Q: What does ML-DFT-r2SCAN give for a (0 0 1)-oriented surface of MgCd2As2 [Fmmm, #69]?
A: The surface energy per unit area is 0.47 J m⁻².

Q: What does ML-DFT-r2SCAN give for the neutral V_Te defect in ordered Mg0.5Cd0.5Te [R3m, #160] (Te-rich)?
A: The energy of formation is 2.96 eV.

Task: estimate the ML-r2SCAN and r2SCAN+rVV10 result for ordered GaSb0.75As0.25 [I-42m, #121].
Answer: high-frequency relative permittivity 14.3

Q: What does ML-DFT-r2SCAN give for the a-SiO2/a-HfO2 heterostructure with a ternary oxide interlayer of 50 cation% Li and 50 cation% Th (remark: a learned potential made the glass; this method failed a lab check; the HfO2 is largely crystalline)?
A: The ΔVT is -0.705 V.